Surrogate-model predictions

formula, symmetry, system, method, remark, result
HfSiO4, #141, Mn_Hf–N_O complex, surrogate HSE06, shallow levels aren't counted, (3+/1+) level relative to the valence band maximum 1.25 eV
wurtzite AlN, P63mc, O on N's site next to interstitial Ni, surrogate HSE06, shallow levels aren't counted, (0/1-) level relative to the valence band maximum 5.04 eV
α-quartz SiO2, P3221, Ge on Si's site next to Sr on Si's site, ML-predicted HSE06, shallow levels aren't counted, (2+/1+) level relative to the valence band maximum 0.49 eV
anatase TiO2, I41/amd, B on Ti's site next to interstitial Co, ML-predicted HSE06, shallow levels aren't counted, (1+/0) level relative to the valence band maximum 3.09 eV
bixbyite In2O3, #206, Mo_In–W_In complex, ML-HSE06, shallow levels aren't counted, (4+/3+) level relative to the valence band maximum 2 eV
BN, F-43m, Ag on B's site next to interstitial F, ML-predicted HSE06, shallow levels aren't counted, (0/1-) level relative to the valence band maximum 1.5 eV
sapphire (Al2O3), -, F_O–Cu_i complex, ML-estimated HSE06, shallow levels aren't counted, (4+/3+) level relative to the valence band maximum 0.36 eV
4H-SiC, -, B_Si–N_Si complex, estimated HSE06, shallow levels aren't counted, (1+/0) level relative to the valence band maximum 0.01 eV
cubic GaAs, -, Ga_As–Na_Ga complex, ML-predicted HSE06, shallow levels aren't counted, (0/1-) level relative to the valence band maximum 0.48 eV
beta-Ga2O3, -, P_O–Vac_O complex, ML-predicted HSE06, shallow levels aren't counted, (5+/3+) level relative to the valence band maximum 1.21 eV
rutile SnO2, -, Al_Sn–C_O complex, ML-HSE06, shallow levels aren't counted, (5+/3+) level relative to the valence band maximum 1.67 eV
zircon-type ZrSiO4, -, As_Si–Mg_Si complex, ML-predicted HSE06, shallow levels aren't counted, (2+/1+) level relative to the valence band maximum 0.43 eV
ordered Hf0.5Zr0.5O2, #7, "C_Zr–Li_i complex, ordered mixed crystal", estimated HSE06, shallow levels aren't counted, (3+/2+) level relative to the valence band maximum 0.6 eV
monoclinic ZrO2, #14, Re_Zr–Sc_Zr complex, ML-estimated HSE06, shallow levels aren't counted, (0/1-) level relative to the valence band maximum 3.9 eV
monoclinic HfO2, -, Ba_Hf–P_Hf complex, estimated HSE06, shallow levels aren't counted, (1-/3-) level relative to the valence band maximum 4.56 eV
wurtzite GaN, P63mc, Y on Ga's site next to interstitial F, estimated HSE06, shallow levels aren't counted, (0/1-) level relative to the valence band maximum 0.63 eV